Estimated by a model fitted to DFT

ML-HSE06 run on wurtzite GaN in P63mc, substitutional Ag on the Ga sublattice next to substitutional Li on the Ga sublattice finished: pair binding energy (Ag_Ga(0) + Li_Ga(0) → Ag_Ga–Li_Ga(0)) = 1.19 eV
ML-estimated HSE06 run on θ-Al2O3, interstitial Cr next to interstitial Li finished: binding energy (positive if they attract) (Cr_i(0) + Li_i(+1) → Cr_i–Li_i(+1)) = 0.45 eV
surrogate HSE06 run on bixbyite In2O3 in Ia-3, Cu at a site normally held by In immediately neighbouring substitutional Ge on the In site (remark: shallow levels aren't counted) finished: 0/-1 charge-state transition energy above the VBM = 1.52 eV
estimated r2SCAN run on hcp Co, Br_Co-V_Co pair finished: kinetic barrier to long-range diffusion = 0.89 eV
ML-estimated HSE06 run on hafnon, HfSiO4, complex of substitutional F on the O site and the Na_Si substitutional defect at nearest-neighbour separation (remark: shallow levels aren't counted) finished: ε(+1/0) referenced to the valence band edge = 1.23 eV
estimated HSE06 run on cubic Y2O3, interstitial Mn beside an Y vacancy finished: binding energy when E_F lies at the conduction band's bottom = 0.4 eV
estimated HSE06 run on zinc-blende InP, B_In-Ga_P pair (remark: shallow levels aren't counted) finished: thermodynamic charge transition level (+1/0) from the valence band = 0.61 eV
ML-HSE06 run on Si in Fd-3m, vanadium migration by the interstitial mechanism, diamond-cubic, charge +1 finished: migration barrier = 1.25 eV
ML-estimated r2SCAN run on ZrO2 in P42/nmc, B in interstitial configuration carrying total charge -1, tetragonal finished: activation energy for migration = 1.63 eV
ML-estimated HSE06 run on β-Ga2O3, Mo occupying one Ga site paired with Mn substituting for Ga at nearest-neighbour distance finished: binding energy (positive if they attract) (Mn_Ga(+1) + Mo_Ga(+2) → Mn_Ga–Mo_Ga(+3)) = -0.27 eV
ML-r2SCAN run on wurtzite BeO, -1 state of Y_Be + V_Be complex finished: energy barrier for diffusion (excluding formation) = 2.51 eV
surrogate HSE06 run on HfO2 in Pca21, complex of substitutional Mn on the Hf sublattice and Y at a Hf site (remark: shallow levels aren't counted) finished: 0/-1 ionization level above the VBM = 1.42 eV